Cd2TeSe [P-4m2], neutral Se vacancy, Se-rich | ML-r²SCAN+rVV10 | E_form: 3.01 eV